Machine-learning estimates, not calculations

B1 MgO, nearest-neighbour pair of P at a site normally held by Mg and one Be atom in an interstitial position by surrogate HSE06 (remark: shallow levels aren't counted) => +1/0 level relative to the VBM 5.19 eV
monoclinic HfO2, nearest-neighbour configuration of a vacancy on the O sublattice and a single Cu interstitial by ML-predicted HSE06 (remark: shallow levels aren't counted) => transition level for -2/-3 relative to the VBM 5.59 eV
C in Fd-3m, complex of a K atom occupying a C site and a C vacancy by ML-estimated HSE06 (remark: shallow levels aren't counted) => -2/-3 ionization level above the VBM 4.04 eV
HfSiO4 in I41/amd, Lu on Hf's site next to a vacancy of Hf by surrogate HSE06 (remark: shallow levels aren't counted) => +2/+1 level, VBM-referenced 0.18 eV